Learned estimates of DFT results for materials that may not exist:

ML-r2SCAN+U+rVV10 predicts that orthorhombic CaZn4O5 in Pmmn has a bulk modulus B of 122 GPa. ML-r2SCAN gives amorphous Bi46Al39Lu15 oxide (remark: a learned potential made the glass) a static dielectric constant ε0 of 16.9.